Machine-learning estimates, not calculations

We ran ML-predicted r2SCAN+rVV10 on a bcc niobium(110)/tetragonal tin(100) junction and found that its interface separation energy is 2.84 J/m2.
We ran ML-predicted r2SCAN+rVV10 on a tetragonal CuAu(001)/rhombohedral RbErS2(10-14) junction (remark: this method failed a lab check: work of separation) and found that its interface separation energy is 1.26 J/m2.
We ran ML-predicted r2SCAN+rVV10 on an orthorhombic dicobalt silicide (001)/tetragonal Nb3Si2(110) junction and found that its interface separation energy is 4.79 J/m2.
When P4/mmm CoPt(100) on F-43m CdTe(110) is calculated with ML-predicted r2SCAN+rVV10 (remark: this method failed a lab check: work of separation), the interface separation energy is 1.72 J/m2.
When a hexagonal lithium peroxide (0001)/monoclinic zinc metasilicate (100) junction is calculated with ML-predicted r2SCAN+rVV10, the interface separation energy is 2.23 J/m2.
We ran ML-predicted r2SCAN+rVV10 on a C15 YNi2(111)/cubic Co2MnSi(111) junction and found that its interface separation energy is 3.77 J/m2.
When a cubic Co2MnSi(111)/hexagonal lead iodide (0001) [4H polytype] junction is calculated with ML-predicted r2SCAN+rVV10 (remark: this method failed a lab check: work of separation), the interface separation energy is 1.03 J/m2.
When a zinc-blende zinc telluride (100)/cubic ScPdSb(100) junction is calculated with ML-predicted r2SCAN+rVV10, the interface separation energy is 1.25 J/m2.
When a hexagonal Pt2B(0001)/fcc gold(110) junction is calculated with ML-predicted r2SCAN+rVV10, the interface separation energy is 2.92 J/m2.
We ran ML-predicted r2SCAN+rVV10 on a B2 HoMg(100)/cubic LaZn(100) junction and found that its interface separation energy is 2.46 J/m2.
We ran ML-predicted r2SCAN+rVV10 on a trigonal titanium diselenide (0001)/orthorhombic distrontium germanide (010) junction (remark: this method failed a lab check: work of separation) and found that its interface separation energy is 1.27 J/m2.
When P-6m2 MoC(10-10) on P42/mnm TiO2(110) is calculated with ML-predicted r2SCAN+rVV10 (remark: this method failed a lab check: work of separation), the interface separation energy is 0.89 J/m2.
We ran ML-predicted r2SCAN+rVV10 on a cubic MgPd(110)/orthorhombic chrome carbide (101) junction and found that its interface separation energy is 2.96 J/m2.
When a C15 PrMg2(110)/ferroelectric orthorhombic hafnium oxide (110) junction is calculated with ML-predicted r2SCAN+rVV10 (remark: this method failed a lab check: work of separation), the interface separation energy is 2.03 J/m2.
When a trigonal dititanium oxide (10-10)/rhombohedral copper indium oxide (01-12) junction is calculated with ML-predicted r2SCAN+rVV10 (remark: this method failed a lab check: work of separation), the interface separation energy is 4.15 J/m2.
We ran ML-predicted r2SCAN+rVV10 on a β-W(110)/hexagonal tungsten mononitride (0001) junction and found that its interface separation energy is 6.62 J/m2.